Estimated by a model fitted to DFT

ML-r²SCAN+rVV10 predicts that hexagonal MoP(10-10) on an orthorhombic BiTaO<sub>4</sub>(110) substrate (remark: this method failed a lab check: work of separation) has an interface separation energy of 1.21 J m-2.
ML-r²SCAN+rVV10 gives tetragonal TaRu(110) on an orthorhombic Ag<sub>2</sub>GeS<sub>3</sub>(110) substrate (remark: this method failed a lab check: work of separation) an interface separation energy of 3.1 J m-2.
ML-r²SCAN+rVV10 predicts that hexagonal ZnO(10-10) on a trigonal SrMg<sub>2</sub>N<sub>2</sub>(0001) substrate has an interface separation energy of 1.7 J m-2.
ML-r²SCAN+rVV10 gives Pm-3m ZrRh3(110) on Cmcm YGe3(010) an interface separation energy of 4.42 J m-2.